Bi7V8ReO32 in P1, No. 1 by ML-r²SCANh → static dielectric constant 31.5
Sr3Ge2Nd6O16 in P-1, No. 2 by ML-DFT-r2SCAN → static dielectric constant 16.6
Ba3Dy4O9 in R3, No. 146 by ML-DFT-HSE06 → static dielectric constant 27.5
Al16C8TeS7 in I-4 by ML-HSEsol → static dielectric constant 9.6